Crystal  Space group  Method  Estimated band gap [eV]
Ca2ZnAsP  Cmc21  ML-DD-r2SCANH with spin-orbit coupling  1.60